# Approximate values from a learned model (not calculations)

crystal; space group; system; theory; remark; result
CdAlSbTe; R3m; Mg_{Cd}; an ML model of the study of a defect (r2SCAN+rVV10, against HSE06's band edges); further charges may be stable; defect's formation energy in mid-gap, under the growth that favours it 0.2 eV
ZnW₇; P4/mmm; -; ML-DFT (r2SCAN); without LO-TO splitting; highest zone-center phonon 260 cm⁻¹
TaV₄Mo; F-43m; -; ML-DFT (r2SCAN); -; estimated band gap 0.0 eV
Ag₂MgSnSe₄; I-42m; -; ML-r2SCAN and r2SCAN+rVV10; -; static dielectric constant 10
PtSbI; Pmmn; -; ML-hybrid DFT (HSE06); -; estimated band gap 0.0 eV
a-Ge₅₂Se₃₄Te₁₄; -; -; ML-r2SCAN+rVV10; a learned potential made the glass; Young's modulus 32 GPa
gamma-sodium aluminum dioxide; -; (302) slab, from the bulk band edges; ML-DFT (r2SCAN); -; ionization energy 6.3 eV
Mg3MnO4; P1; (1-10) surface; ML-DFT (r2SCAN); -; surface energy 1.1 J/m²
amorphous Al85Ti15 oxide; -; -; ML-DFT (r2SCAN); a learned potential made the glass; formation energy -3.1 eV/atom
phosphoric anhydride (P₂O₅); C2/c; (001) slab; ML-RPBE; -; adsorption energy of O by RPBE 3.2 eV
Cs₅Mn₂Co₂Ag₄Cl₂₀; P4/mmm; -; ML-r2SCAN+U+rVV10; -; estimated band gap 0.0 eV
β-Al₀.₂₅In₀.₂₅Ga₁.₅O₃–β-(Al₀.₂₅Ga₀.₇₅)₂O₃ heterointerface grown on β-Al₁.₂₅In₀.₅Ga₀.₂₅O₃(−201); -; -; an ML model of a dielectric-dependent hybrid + spin-orbit coupling; this method failed a lab check; hole barrier from the first layer into the second 0.1 eV